Learned estimates of DFT results (not first-principles results).

[ML-r²SCAN] BaSr3Si2 in Pmn21, (112) surface: *NH3 adsorption energy ΔE from r2SCAN = -0.77 eV
[ML-r²SCAN+rVV10] 1L GaTe in contact with NiSi2(111): unrelaxed work of separation W_sep = 0.31 J/m^2
[ML-r²SCAN] BiOs on amorphous HfO2 (remark: a learned potential made the glass; this method failed a lab check): effective work function (EWF) = 4.28 eV
[ML-r²SCAN] NbO4Tl3(0001) surface in P6_3, hexagonal: ionisation energy = 5.46 eV